1. glassy (Zr0.7Si0.3)O2: ML-r²SCAN with HSE06's shift (remark: a learned potential made the glass; this method failed a lab check) estimated optical band gap E_g from the Tauc plot 5.33 eV
2. glassy Sc28.1Ti9.9O62: ML-r²SCAN with HSE06's shift (remark: a learned potential made the glass; this method failed a lab check) estimated optical band gap E_g from the Tauc plot 4.50 eV
3. glassy yttrium-germanium-antimony-selenium (11 at.% Y, 9 at.% Ge, 37 at.% Sb and 43 at.% Se): ML-r²SCAN with HSE06's shift (remark: a learned potential made the glass; this method failed a lab check) estimated optical band gap E_g from the Tauc plot 0.90 eV
4. glassy germanium-antimony-tellurium-selenium (20 at.% Ge, 13 at.% Sb, 44 at.% Te and 23 at.% Se): ML-r²SCAN with HSE06's shift (remark: a learned potential made the glass; this method failed a lab check) estimated optical band gap E_g from the Tauc plot 0.83 eV
5. amorphous P54Ca18Zr17Sr11 oxide: ML-r²SCAN with HSE06's shift (remark: a learned potential made the glass; this method failed a lab check) estimated optical band gap E_g from the Tauc plot 6.00 eV
6. glassy Sn25.4Mg11.9O62.7: ML-r²SCAN with HSE06's shift (remark: a learned potential made the glass; this method failed a lab check) estimated optical band gap E_g from the Tauc plot 2.64 eV
7. glassy Ba-doped SiO2 (7 cation % Ba): ML-r²SCAN with HSE06's shift (remark: a learned potential made the glass; this method failed a lab check) estimated optical band gap E_g from the Tauc plot 7.01 eV
8. glassy Ta17.1Ge13.4O69.5: ML-r²SCAN with HSE06's shift (remark: a learned potential made the glass; this method failed a lab check) estimated optical band gap E_g from the Tauc plot 4.96 eV